These calculated values have been blurred a little, so none is exact

monoclinic HfO2, nearest-neighbor pair of indium at a hafnium site and fluorine substituting for oxygen / approximate HSE06 / binding energy (positive if they attract) (F_O(+1) + In_Hf(-1) → F_O–In_Hf(0)) 0.34 eV
monoclinic ZrO2, La on Zr's site next to Sc on Zr's site / approximate HSE06 (remark: the host may rearrange around La_Zr–Sc_Zr(0)) / reaction energy gain for La_Zr(0) + Sc_Zr(0) → La_Zr–Sc_Zr(0) 1.74 eV
bixbyite In2O3 (Ia-3), nearest-neighbor pair of zinc at an indium site and substitutional magnesium on the indium sublattice / approximate HSE06 / binding energy of the pair in charge state 0 1.37 eV
cubic BAs, Be substituting for B paired with Si on the As site / approximate HSE06 / binding energy of the complex formed via Be_B(-1) + Si_As(-1) + 2 h⁺ → Be_B–Si_As(0) 0.07 eV
wurtzite AlN, Be_Al-V_Al pair / approximate HSE06 (remark: Be_Al–v_Al(-4) may not be converged; Be_Al–v_Al can rearrange into a lower defect; v_Al can rearrange into a lower defect) / binding energy (positive if they attract) (Be_Al(-1) + v_Al(-3) → Be_Al–v_Al(-4)) -1.45 eV
alpha-quartz SiO2 (P3221), Al_Si substitutional defect paired with a single Li interstitial at nearest-neighbour distance / approximate HSE06 / binding energy at E_F = the valence band's top 0.27 eV
HfZrO4 (Pc), single O vacancy as a nearest neighbour of one W atom in place of a host Hf atom, an ordered alloy / approximate HSE06 / binding energy (positive if they attract) (W_Hf(0) + v_O(+1) → W_Hf–v_O(+1)) 0.65 eV
zinc-blende InP (F-43m), N_P-H_i pair / approximate HSE06 / neutral-state association energy 0.66 eV